Machine-learning estimates for materials that may not exist (not simulated directly).

Within ML-r2SCAN shifted to the HSE06 gap, NaTmP2S6 in P2_1/c is found to have a Δn (long-wavelength limit) of 0.123.
Within ML-r²SCAN, Ca2Au4ZnAl3 in P-4m2 is found to have a DOS at E_F with SOC of 0.447 per eV per atom.
Ca9Al3Pt2Au6 in Immm was studied in ML-r2SCAN+rVV10, where its imaginary permittivity ε″ at 633 nm equals 10.9.
ScRuCoAl in F-43m was studied in ML-r²SCAN, where its DOS at the Fermi level equals 0.640 per eV per atom.
Within ML-r²SCAN, TiN2 in Pa-3 is found to have a h⁺ polaron eff. mass of 0.44 mₑ.
Within ML-r²SCAN, CuNiP2O7 in C2 is found to have an elastic tensor component C12 of 87 GPa.
Within ML-r2SCAN+rVV10 and r2SCAN, CaSn2S5 in Pmmn is found to have an E_b (hole polaron) of 68 meV.
YCuMgO3 in R3m was studied in ML-r²SCAN, where its m* of holes parallel to the (001) plane equals 5.2 mₑ.
Sr3In2Sn4 in C2/m was studied in ML-r²SCAN, where its R at λ = 550 nm equals 53.6 %.
Within ML-r2SCAN, of the electrons alone, at long wavelengths, InScO3 in R-3 is found to have a refr. index of 2.08.
LiCdRhBr6 in I-4 was studied in ML-r2SCAN+rVV10 shifted to the HSE06 gap, where its ideal solar conversion efficiency of a 0.5 micron thick PV cell without phonon-assisted absorption equals 5.5 %.
BiGdO3 in C2/c was studied in ML-r2SCAN+SOC, where its r2SCAN+SOC band gap equals 3.25 eV.
Sr2ScWS6 in R-3 was studied in ML-r2SCAN+U and HSE06, where its below-gap reflectance equals 0.242.
Ti2VC2 in Cmcm was studied in ML-r²SCAN, where its elastic tensor component C12 equals 116 GPa.
Within ML-r2SCAN+rVV10, Sr5Te4Se in P3m1 is found to have a phonon free energy at 100 K of 9.2 meV per atom.
Sr3La2Co6Cu9Au10 in P-3m1 was studied in ML-r²SCAN, where its Ranganathan–Ostoja-Starzewski anisotropy index equals 0.65.